Rough figures, taken from calculations and perturbed at random.

In approximate r²SCAN, the E$_b$ for Mg$_{Cu}^{-}$ + Na$_{Cu}^{0}$ ⇌ (Mg$_{Cu}$–Na$_{Cu}$)$^{-}$ (isolated defects minus complex) associated with the Mg-Na pair (Mg$_{Cu}$–Na$_{Cu}$) in cuprite Cu$_2$O (remark: the host may rearrange around Mg_Cu–Na_Cu(-1); the host may rearrange around Mg_Cu(-1)) is 1.0 eV.
For reference, the approximate PBE0 E$_b$ for La$_{Hf}^{+}$ + Li$_{i}^{+}$ ⇌ (La$_{Hf}$–Li$_{i}$)$^{2+}$ (isolated defects minus complex) for the La-Li pair (La$_{Hf}$–Li$_{i}$) in m-HfO$_2$ (remark: the host may rearrange around La_Hf(+1)) is about 0.3 eV.
For the Sn-F pair (Sn$_{Si}$–F$_{i}$) in α-quartz SiO$_2$ (P3$_2$21) (remark: Sn_Si–F_i(+1) can rearrange into a lower defect; Sn_Si–F_i can rearrange into a lower defect; the host may rearrange around Sn_Si–F_i(+1); F_i(+1) can rearrange into a lower defect; F_i can rearrange into a lower defect), the approximate PBE0 E$_b$ for Sn$_{Si}^{0}$ + F$_{i}^{+}$ ⇌ (Sn$_{Si}$–F$_{i}$)$^{+}$ (isolated defects minus complex) is 0.1 eV.
Based on approximate r²SCAN, the E$_b$ for N$_{O}^{-}$ + Va$_{O}^{2-}$ ⇌ (N$_{O}$–Va$_{O}$)$^{3-}$ (isolated defects minus complex) for the N-vacancy pair (N$_{O}$–Va$_{O}$) in hafnon (HfSiO$_4$) is estimated at -0.76 eV.
We report the approximate HSE06 E$_b$ for Fermi energy at the valence band edge (isolated defects minus complex) for the C-Te pair (C$_{As}$–Te$_{As}$) in CuAu-I ordered InGaAs$_2$ (P-4m2, alloy with ordered site occupancy) as about 0.27 eV.
When W on Hf's site next to a vacancy of Hf in monoclinic HfO2 (P21/c) (remark: W_Hf–v_Hf can rearrange into a lower defect; v_Hf(-4) may not be converged) is treated with approximate PBE0, the E$_b$ for W$_{Hf}^{2+}$ + Va$_{Hf}^{4-}$ ⇌ (W$_{Hf}$–Va$_{Hf}$)$^{2-}$ (isolated defects minus complex) is 2.29 eV.
If you need the E$_b$ for Hf$_{In}^{+}$ + N$_{O}^{-}$ ⇌ (Hf$_{In}$–N$_{O}$)$^{0}$ (isolated defects minus complex) for the Hf-N pair (Hf$_{In}$–N$_{O}$) in bixbyite In$_2$O$_3$ (Ia-3), approximate PBE0 gives about 0.57 eV.
If you need the E$_b$ for Mg$_{Hf}^{2-}$ + N$_{O}^{-}$ ⇌ (Mg$_{Hf}$–N$_{O}$)$^{3-}$ (isolated defects minus complex) for the Mg-N pair (Mg$_{Hf}$–N$_{O}$) in HfZrO$_4$ (Pc, alloy with ordered site occupancy), approximate HSE06 gives about -0.6 eV.
If you need the E$_b$ for Zr$_{Hf}^{0}$ + Li$_{i}^{+}$ ⇌ (Zr$_{Hf}$–Li$_{i}$)$^{+}$ (isolated defects minus complex) for Zr on Hf's site next to interstitial Li in monoclinic HfO2 (P21/c), approximate r²SCAN gives -0.19 eV.
In the approximate HSE06 description of Sc on Al's site next to a vacancy of Al in wurtzite AlN (P63mc) (remark: Sc_Al–v_Al can rearrange into a lower defect; v_Al can rearrange into a lower defect), the E$_b$ for Sc$_{Al}^{0}$ + Va$_{Al}^{0}$ ⇌ (Sc$_{Al}$–Va$_{Al}$)$^{0}$ (isolated defects minus complex) is about 0.1 eV.
For the In-Cu pair (In$_{Si}$–Cu$_{i}$) in diamond cubic Si (Fd-3m), the E$_b$ for Fermi energy at the conduction band edge (isolated defects minus complex) expected from approximate HSE06 is 0.6 eV.
Going by approximate HSE06, the E$_b$ for Fermi energy at the conduction band edge (isolated defects minus complex) for the S-N pair (S$_{N}$–N$_{i}$) in wurtzite GaN should be 0.45 eV.
The E$_b$ for As$_{Si}^{+}$ + B$_{Ge}^{-}$ ⇌ (As$_{Si}$–B$_{Ge}$)$^{0}$ (isolated defects minus complex) for the As-B pair (As$_{Si}$–B$_{Ge}$) in zinc-blende SiGe (alloy with ordered site occupancy), according to approximate HSE06, is about 0.2 eV.
Approximate HSE06 puts the E$_b$ for Fermi energy at mid-gap (isolated defects minus complex) for the Zn-vacancy pair (Zn$_{Ga}$–Va$_{Ga}$) in cubic GaSb at -0.19 eV.
Next is Mg on Al's site next to N on O's site in θ-Al2O3 (C2/m), where approximate HSE06 puts the E$_b$ for Mg$_{Al}^{-}$ + N$_{O}^{2+}$ ⇌ (Mg$_{Al}$–N$_{O}$)$^{+}$ (isolated defects minus complex) at about 0.8 eV.
The approximate HSE06 prediction for the E$_b$ for Al$_{Si}^{0}$ + O$_{i}^{+}$ ⇌ (Al$_{Si}$–O$_{i}$)$^{+}$ (isolated defects minus complex) of the Al-O pair (Al$_{Si}$–O$_{i}$) in beta-Si$_3$N$_4$ is 0.57 eV.
